# Estimates from a network trained on simulations for real and hypothetical materials (not calculations)

1. film of Ba<sub>3</sub>Ni on amorphous Al<sub>2</sub>O<sub>3</sub>: ML-r2SCAN (remark: a learned potential made the glass) W<sub>sep</sub> (unrelaxed) 2.21 J/m^2
2. film of crystalline Cu<sub>3</sub>Ta on amorphous Al<sub>2</sub>O<sub>3</sub>, with 2 interfacial O atoms per nm²: ML-r2SCAN (remark: a learned potential made the glass) W<sub>sep</sub> (unrelaxed) 2.62 J/m^2
3. film of GaZr on amorphous SiO<sub>2</sub>: ML-r2SCAN (remark: a learned potential made the glass) W<sub>sep</sub> (unrelaxed) 1.08 J/m^2
4. film of Ru<sub>3</sub>Co on amorphous HfSiO<sub>4</sub>: ML-r2SCAN (remark: a learned potential made the glass) W<sub>sep</sub> (unrelaxed) 1.11 J/m^2
5. film of W<sub>3</sub>Re on amorphous HfO<sub>2</sub>: ML-r2SCAN (remark: a learned potential made the glass) W<sub>sep</sub> (unrelaxed) 3.01 J/m^2
6. film of Ca<sub>3</sub>Ir on amorphous HfO<sub>2</sub>: ML-r2SCAN (remark: a learned potential made the glass) W<sub>sep</sub> (unrelaxed) 2.68 J/m^2
7. crystalline Hf3MoN4 on amorphous HfO2 with 4.5 O/nm² between them: ML-r2SCAN (remark: a learned potential made the glass) W<sub>sep</sub> (unrelaxed) 5.38 J/m^2
8. film of Ru<sub>3</sub>Co on amorphous ZrO<sub>2</sub>, with 7 interfacial O atoms per nm²: ML-r2SCAN (remark: a learned potential made the glass) W<sub>sep</sub> (unrelaxed) 2.04 J/m^2
9. film of largely disordered AuFe on amorphous HfSiO<sub>4</sub>: ML-r2SCAN (remark: a learned potential made the glass) W<sub>sep</sub> (unrelaxed) 0.70 J/m^2
10. film of Pb<sub>3</sub>Nb on amorphous ZrO<sub>2</sub>, with 4.5 interfacial O atoms per nm²: ML-r2SCAN (remark: a learned potential made the glass) W<sub>sep</sub> (unrelaxed) 2.25 J/m^2
11. MoPt3 on amorphous HfO2: ML-r2SCAN (remark: a learned potential made the glass) W<sub>sep</sub> (unrelaxed) 2.03 J/m^2
12. film of Tc<sub>3</sub>Ta on amorphous Al<sub>2</sub>O<sub>3</sub>: ML-r2SCAN (remark: a learned potential made the glass) W<sub>sep</sub> (unrelaxed) 2.38 J/m^2
13. Pt3V on amorphous HfO2 with 2 O/nm² between them: ML-r2SCAN (remark: a learned potential made the glass) W<sub>sep</sub> (unrelaxed) 2.66 J/m^2
14. largely disordered LaPt on amorphous Al2O3 with 7 O/nm² between them: ML-r2SCAN (remark: a learned potential made the glass) W<sub>sep</sub> (unrelaxed) 2.89 J/m^2
15. film of crystalline OsRu on amorphous Al<sub>2</sub>O<sub>3</sub>, with 2 interfacial O atoms per nm²: ML-r2SCAN (remark: a learned potential made the glass) W<sub>sep</sub> (unrelaxed) 1.40 J/m^2
16. crystalline Ag3Ni on amorphous ZrO2 with 7 O/nm² between them: ML-r2SCAN (remark: a learned potential made the glass) W<sub>sep</sub> (unrelaxed) 2.78 J/m^2
17. film of Ti<sub>3</sub>Fe on amorphous SiO<sub>2</sub>: ML-r2SCAN (remark: a learned potential made the glass) W<sub>sep</sub> (unrelaxed) 3.04 J/m^2
18. film of NiSc on amorphous Al<sub>2</sub>O<sub>3</sub>, with 7 interfacial O atoms per nm²: ML-r2SCAN (remark: a learned potential made the glass) W<sub>sep</sub> (unrelaxed) 2.94 J/m^2
19. Co3Ag on amorphous ZrO2: ML-r2SCAN (remark: a learned potential made the glass) W<sub>sep</sub> (unrelaxed) 0.81 J/m^2
20. film of LuTc on amorphous HfO<sub>2</sub>: ML-r2SCAN (remark: a learned potential made the glass) W<sub>sep</sub> (unrelaxed) 3.64 J/m^2
21. film of crystalline Ru on amorphous HfSiO<sub>4</sub>, with 2 interfacial O atoms per nm²: ML-r2SCAN (remark: a learned potential made the glass) W<sub>sep</sub> (unrelaxed) 0.93 J/m^2
22. film of crystalline Tc<sub>3</sub>Au on amorphous HfO<sub>2</sub>: ML-r2SCAN (remark: a learned potential made the glass) W<sub>sep</sub> (unrelaxed) 1.80 J/m^2
23. largely disordered InPb on amorphous Al2O3: ML-r2SCAN (remark: a learned potential made the glass) W<sub>sep</sub> (unrelaxed) 0.41 J/m^2
24. CaIn on amorphous HfSiO4: ML-r2SCAN (remark: a learned potential made the glass) W<sub>sep</sub> (unrelaxed) 2.07 J/m^2